Al2 Br1 O4 Sc1 (No. 2) by ML-r2SCAN meta-GGA => mh* 1.91 m₀
Ge12 H14 N2 O2 S2 (No. 2) by ML-r²SCAN+rVV10 => mh* 1.57 m₀
Li2 Mo3 S4 (No. 2) by ML-r²SCAN+rVV10 => mh* 1.91 m₀
Ag1 Cs1 H1 K1 S2 (No. 6) by ML-r²SCAN+rVV10 => mh* 1.44 m₀
SOF (P1) by ML-r²SCAN+rVV10 => mh* 1.98 m₀
Ag1 P2 Rh1 Se6 (No. 5) by ML-r²SCAN+rVV10 => mh* 0.96 m₀
C12H14Cl2 (No. 14) by ML-r²SCAN+rVV10 => mh* 5.2 m₀
Rb4I2FCl (P2/m) by ML-r²SCAN+rVV10 => mh* 3.5 m₀
Hg1 N8 Rb2 Se8 (No. 227) by ML-r²SCAN+rVV10 => mh* 3.4 m₀
Mg1 O3 Zn2 (No. 186) by ML-r2SCAN meta-GGA => mh* 2.42 m₀
C12H12GaN8Tl (No. 2) by ML-r²SCAN+rVV10 => mh* 10.3 m₀
Al6 Ga1 P1 S13 (No. 82) by ML-r2SCAN meta-GGA => mh* 3.5 m₀
Ca1 Cl7 Mn2 Pb1 Rb1 (No. 216) by ML-r²SCAN+rVV10 => mh* 4.7 m₀
TaSbI6O2 (P-421m) by ML-r²SCAN+rVV10 => mh* 1.10 m₀
Ga4 S16 Sc3 Y9 (No. 166) by ML-r²SCAN, without spin-orbit coupling, averaged at 300 K, over all directions => average effective mass of holes 0.70 m₀
La8S8ClF7 (Pmmn) by ML-r²SCAN+rVV10 => mh* 1.37 m₀
BaH22C21Cl2O13 (No. 187) by ML-r²SCAN+rVV10 => mh* 8.1 m₀
Ge3 Ni2 O8 (No. 186) by ML-r2SCAN meta-GGA => mh* 10.8 m₀
Hf1 O1 S1 (No. 198) by ML-r2SCAN meta-GGA => mh* 1.15 m₀
Ga3 O6 P1 (No. 15) by ML-r2SCAN meta-GGA => mh* 2.27 m₀
B4 Cu1 Ho2 O10 (No. 14) by ML-r2SCAN meta-GGA => mh* 18.6 m₀
Al2 Mg1 N4 Si1 (No. 122) by an ML model of a calculation of effective masses (r²SCAN on HSE06's structure, without spin-orbit coupling) => average effective mass of holes 1.97 m₀
Ag3 Al2 Ca2 Se8 Y1 (No. 10) by ML-r²SCAN+rVV10 => mh* 0.57 m₀
Hf6RuMo11O48 (Cm) by ML-r²SCAN+rVV10 => mh* 22.2 m₀
Ag1 La1 S3 Sr1 (No. 63) by ML-r²SCAN+rVV10 => mh* 1.53 m₀
As1 Fe2 O5 (No. 62) by ML-r²SCAN+U => mh* 17.1 m₀
NiPd(NH3)4(Hf2O4)2·4H2O (No. 23) by ML-r²SCAN+U+rVV10 => mh* 7.5 m₀
Ca1 Cl5 Cu1 K2 (No. 9) by ML-r²SCAN+rVV10 => mh* 8.5 m₀
Ga1 O5 V2 (No. 2) by ML-r²SCAN+U => mh* 4.0 m₀
RbGaMo2O8 (C2/m) by ML-r2SCAN meta-GGA => mh* 3.7 m₀
Be1 Cd4 S5 (No. 160) by ML-r²SCAN+rVV10 => mh* 1.05 m₀
Mn1 S6 Sn1 Te1 (No. 150) by ML-r²SCAN+U => mh* 1.78 m₀